formula & symmetry & case & theory & remark & result \\
\hline
LiAc$_{3}$Ti$_{2}$O$_{9}$ & P$\bar{3}$m1 & - & ML-DFT-r2SCAN & - & bulk modulus B$_{0}$ 153 GPa \\
CaZnSiO$_{4}$ & Pnma & - & ML-DFT-r2SCAN & - & effective mass of holes 3.2 m0 \\
a-La$_{0.38}$Y$_{0.35}$Al$_{0.16}$Si$_{0.11}$O$_{1.55}$ & - & - & ML-r2SCAN+rVV10 & a learned potential made the glass & E-modulus 94 GPa \\
a-S$_{0.58}$As$_{0.29}$Se$_{0.07}$Sb$_{0.06}$ & - & - & an ML model of a learned potential & - & ρ$_{mass}$ 3.20 g/cm^3 \\
Ca$_{4}$MnTiO$_{8}$ & P6$_{3}$ & - & ML-r2SCAN+U & - & bulk modulus B$_{0}$ 122 GPa \\
BaMgCu (301) surface & I4/mmm & - & ML-DFT-r2SCAN & - & vacuum work function 2.61 eV \\
GaP$_{0.5}$Sb$_{0.5}$/Al$_{0.9375}$Ga$_{0.0625}$As$_{0.3125}$P$_{0.6875}$ interface, pseudomorphic on GaAs(001) & - & - & ML-HSE06 with spin–orbit coupling & this method failed a lab check & conduction band offset (Al$_{0.9375}$Ga$_{0.0625}$As$_{0.3125}$P$_{0.6875}$ relative to GaP$_{0.5}$Sb$_{0.5}$) -0.54 eV \\
Sc$_{2}$Zr$_{2}$Sn (211) surface & P4/mbm & - & ML-RPBE & - & H adsorption energy (RPBE) -1.06 eV \\
BaCuScS$_{3}$ & Cmcm & Mg substituting for Sc (Mg$_{Sc}$) & ML-DFT-HSE06 & further charges may be stable & E(-/0) - E$_{VBM}$ 0.01 eV \\
Mg$_{6}$Sn$_{7}$O$_{20}$ & P$\bar{1}$ & - & ML-r2SCAN0 & - & predicted bandgap energy 5.37 eV \\
YP (100)/cubic GeTe (100) Schottky contact & - & - & ML-r2SCAN+rVV10 with HSE06 band edges & this method failed a lab check & Schottky barrier to the conduction band 0.53 eV \\
magnesium molybdate & I4$_{1}$/amd & - & ML-DFT-r2SCAN & - & modulus of elasticity in shear 32.3 GPa \\